Estimates for ideal, clean interfaces

B2 VTc(110)/MAX-phase V₂GaC(0001) interface
functional: estimated r2SCAN+rVV10
separation work: 5.7 J/m^2

B₂₇-TiB(210)/tetragonal Nb₃B₂(100) interface
functional: estimated r2SCAN+rVV10
separation work: 4.5 J/m^2

MAX-phase Ti₂AlN(0001)/cubic NiAl(110) interface
functional: estimated r2SCAN+rVV10
separation work: 4.6 J/m^2

cubic MgPd(111)/rhombohedral Sb(0001) interface
functional: estimated r2SCAN+rVV10
separation work: 1.9 J/m^2